These notes report only estimates from a machine-learned model of what the named methods would give, not calculations or measurements. Some random noise has been added.

Modelling Pt(001)/Pd-terminated delafossite-type PdCoO2(0001) with a sheet density of 4.9e14 Cl atoms per cm² between film and substrate (remark: not checked against measurements) with ML-estimated r²SCAN, one finds that the interfacial work of separation (both surfaces relaxed, impurity retained by the one that binds it more strongly) is about 0.52 J m⁻².
Modelling an interface between Rh and Si(001) containing the Te_Si substitutional defect (remark: an idealized interface) with ML-estimated r²SCAN, one finds that the minimum segregation energy (interface minus semiconductor interior, at the most favourable site) is -1.54 eV.
For a defect pair of an interstitial Pt atom and Zn replacing Ge (Pt(i)–Zn(Ge)) in zinc-blende Si0.5Ge0.5 (F-43m, cubic, long-range-ordered alloy), the binding energy (positive if they attract) (between neutral defects) at the ML-estimated HSE level of theory is about 1.6 eV.
With the ML-estimated HSE functional, the binding energy (positive means attraction) for neutral pair from neutral constituents for v_Zn-W_Zn in IGZO (P2/m, chemically ordered alloy) works out to 4.44 eV.
For a vacancy with two In on neighbouring lattice sites in Ge with an extra Li atom between lattice sites attached (remark: all defects neutral), the ML-estimated HSE incremental interstitial binding energy is 1.1 eV.
At the ML-estimated r²SCAN level, the relaxed separation work (lower of the values for leaving the impurity on the film or on the substrate) for B-terminated aluminium diboride-type NbB2(0001) covered first with 4.0 atoms of H per square nanometre and then with Pb(001) (remark: not checked against measurements) is 0.5 J m⁻².
The value we adopt for the ML-estimated HSE binding energy (positive if they attract) (between neutral defects) of interstitial Co next to interstitial O in rutile TiO2 (P42/mnm) is 2.2 eV.
The ML-estimated r2SCAN+rVV10 number for the relaxed separation energy per unit area of an overlayer of CuPd(110) on rutile-type MgF2(101) with 1.3e15 Zr atoms per square centimetre at the buried interface (remark: this method failed a lab check: a work of adhesion's change between two substrates) is about 1.37 J m⁻².
